| Crystal | Space group | Case | Method | Remark | Result |
|---|---|---|---|---|---|
| CdCo₂S₃ | C2/c, No. 15 | - | ML-r2SCAN | - | predicted electronic band gap 0.58 eV |
| amorphous Ga₀.₆₉Ta₀.₁₇Y₀.₁₄OxNy (N/(N+O) = 0.3) | - | - | an ML model of a learned potential | - | density ρ 5.37 g cm⁻³ |
| Cs₃InBr₄ | I4/mmm, No. 139 | - | ML-r²SCAN+rVV10 | - | hole effective mass 0.50 mₑ |
| amorphous Ga57Al25Ta18 oxide | - | - | ML-r²SCAN+rVV10 | a learned potential made the glass | E-modulus 113 GPa |
| Fm-3m CaF2(111) on Pnnm OsSb2(110) | - | - | ML-r²SCAN+rVV10 with HSE06 band edges | - | VBO (CaF₂ − OsSb₂) -4.85 eV |
| amorphous Si₀.₄₇Y₀.₄₄La₀.₀₉O₁.₇₃₅ | - | - | ML-r2SCAN | a learned potential made the glass | static relative permittivity 11.9 |
| Bi₂Ge₄Se₅S₂ | Cm, No. 8 | - | ML-HSE06 | - | predicted electronic band gap 0.76 eV |
| TcLiO₄ | I4₁md, No. 109 | - | ML-r2SCAN | without LO-TO splitting | maximum zone-center phonon frequency (no LO-TO splitting) 973 1/cm |
| MgZnMo2O6 | P-1 | - | ML-r²SCAN+U | - | CBM effective mass 5.5 mₑ |
| K₃Au₃Bi₂ | R3̄m, No. 166 | - | ML-HSE06 | - | predicted electronic band gap 1.17 eV |
| Cs₂La₁₈Co₃Re₁₅Au₃ | Immm, No. 71 | - | ML-r2SCAN | - | plasma frequency ω_p 1.67 eV |
| Ba₂Ge₃Sb₂As₃Rh₁₂ | P4₂/m, No. 84 | - | ML-LDA | - | G 56 GPa |
| Ba₀.₅Ca₀.₅Hf₀.₂₅Sn₀.₇₅O₃/KNbO₃ heterostructure on a (001) SrTiO₃ substrate | - | - | an ML model of a dielectric-dependent hybrid + SOC | this method failed a lab check | VBO (Ba₀.₅Ca₀.₅Hf₀.₂₅Sn₀.₇₅O₃ − KNbO₃) -0.50 eV |
| Ba2Gd3YAu6 | P4/mmm | (001) surface | ML-RPBE | - | ΔE_ads(CO) at the RPBE level -0.75 eV |
| Fe2Ga2Se5 | C2/m | - | ML-r2SCAN | - | clamped-ion permittivity ε_∞ computed with the r2SCAN functional 8.7 |
| In₀.₅Al₀.₀₆₂₅Ga₀.₄₃₇₅As/Al₀.₈₇₅Ga₀.₁₂₅Sb heterostructure on a (001) In₀.₂₅Ga₀.₇₅As substrate | - | - | ML-HSE06 + SOC | this method failed a lab check | VBO (In₀.₅Al₀.₀₆₂₅Ga₀.₄₃₇₅As − Al₀.₈₇₅Ga₀.₁₂₅Sb) -0.62 eV |
| Ca3NdTbTe3Se2 | P3m1 | - | ML-r²SCAN+rVV10 | - | orientation-averaged linear expansion coefficient α(300 K) 13.0 ×10⁻⁶ K⁻¹ |
| BaTi on amorphous ZrO2 | - | - | ML-r2SCAN | a learned potential made the glass | unrelaxed work of separation 3.08 J/m2 |
| ScOsOF₄ | C2/m, No. 12 | - | ML-r2SCAN | - | predicted electronic band gap 0.39 eV |
| amorphous N₀.₅₈H₀.₄₂ (2.637 g/cm3) | - | - | ML-r²SCAN+rVV10 | a learned potential made the glass | per-atom formation energy 0.01 eV per atom |
| CdTe(110) with a PbZrO₃(001) overlayer | - | - | ML-r²SCAN+rVV10 with HSE06 band edges | - | VBO (PbZrO₃ − CdTe) -1.47 eV |
| amorphous Si₀.₇₂Ba₀.₂Zr₀.₀₈OxNy (N/(N+O) = 0.3) | - | - | ML-r²SCAN with HSE06's shift | a learned potential made the glass; this method failed a lab check | predicted Tauc band gap 4.32 eV |
| Zr₃Fe/AlGaN₂(0001) | - | - | ML-r²SCAN with HSE06 band edges | this method failed a lab check | n-type Schottky barrier 0.98 eV |
| Sc₃NbFe₆Al₂ | P3m1, No. 156 | - | ML-r2SCAN | - | formation energy -0.22 eV per atom |